Machine-learning estimates for possibly hypothetical materials

- monoclinic SnGeSe3 (C2/m, no. 12), Se_Ge defect: ML-HSE06 (remark: further charges may be stable) (+1/0) charge transition level above the VBM 0.2 eV
- monoclinic ScFeCoPt (C2, no. 5): ML-r²SCAN plasma frequency 3.6 eV
- trigonal ordered Ba0.5Sr0.5CuP (P-3m1, no. 164): ML-r²SCAN bulk modulus 67 GPa
- amorphous Ge55Si17S13Se15: ML-r2SCAN+rVV10 (remark: a learned potential made the glass) elastic modulus 62 GPa
- Pm-3m TiRu(100) on R-3m BaGeF6(11-20): ML-r2SCAN+rVV10 with HSE06 band edges (remark: this method failed a lab check) Φ_Bn 1.2 eV
- amorphous Ti43Si42Mg15 oxide: ML-r2SCAN+rVV10 (remark: a learned potential made the glass) ΔE_f -3.1 eV atom⁻¹
- orthorhombic Ra4PdPt3S8 (Fdd2, no. 43): ML-HSE06 electronic contribution to the dielectric constant 6.5
- amorphous Ge47Ti16Se37: ML-r²SCAN (remark: a learned potential made the glass) static relative permittivity 22
- tetragonal Na2SeF6 (P42/mnm, no. 136): ML-r²SCAN effective mass (holes) 9 m₀
- amorphous 68.1SiO2–27.2BaO–4.7B2O3 (mol%): ML-r2SCAN with HSE06's shift (remark: a learned potential made the glass; this method failed a lab check) estimated Tauc bandgap E_g 6.3 eV
- cubic Sc3Pt8B6(110) (F-43m, no. 216): ML-PBEsol work function Φ 4.5 eV
- junction between ZnO and Mg0.1875Cd0.1875Zn0.625O on a (0001) ZnO substrate: ML-HSE06+SOC (remark: this method failed a lab check) conduction band offset ΔE_c (positive if lower in the first layer) -0.2 eV
- monoclinic Cu2Si4O9 (P21/c, no. 14): ML-r2SCAN+U and HSE06 static dielectric constant κ 5.1
- tetragonal ZnY2Se2S2 (P-42m, no. 111): ML-r²SCAN optical dielectric constant calculated with r2SCAN 6.8
- amorphous 77.3Al2O3–18.2ZrO2–4.5Ta2O5 (mol%): ML-r²SCAN (remark: a learned potential made the glass) static relative permittivity 10
- monoclinic Ca3Mg2ZnF18 (Cm, no. 8): ML-HSE06 estimated band gap 2.6 eV
- amorphous Sb32Ge20Te48: ML-r2SCAN+rVV10 (remark: a learned potential made the glass) volumetric mass density 5.8 g/cm^3
- trigonal BaAg2MgV2O8 (P-3, no. 147), Li_i defect: ML-r2SCAN with HSE06 band edges (remark: further charges may be stable) (+1/0) charge transition level above the VBM 3.3 eV
- La13Zr2RhPb6 (Pnma): ML-r²SCAN ΔH_f -0.6 eV atom⁻¹
- Y3InN4 (R-3m): ML-r²SCAN average linear thermal expansion coefficient at 300 K 9 10⁻⁶/K
- rhombohedral ordered ZnTe0.5Se0.5 (R3m, no. 160), N_Te defect, in the growth environment that most promotes this defect: ML-r2SCAN+rVV10 with HSE06 band edges (remark: further charges may be stable) E_form (E_F at midgap) 1.4 eV
- film of RuAl(110) on ZrSiO4(100): ML-r2SCAN+rVV10 with HSE06 band edges Φ_Bn 2.1 eV
- P-4m2 AlInP2(100) [zincblende (110)] on R-3m KSmS2(10-14): ML-r2SCAN+rVV10 with HSE06 band edges (remark: 4f levels left out) valence band offset ΔE_v (positive if lower in the substrate) 1.1 eV
- triclinic Ge6H9Cl3N2O5Sn (P-1, no. 2): ML-r2SCAN+rVV10 estimated band gap 3.2 eV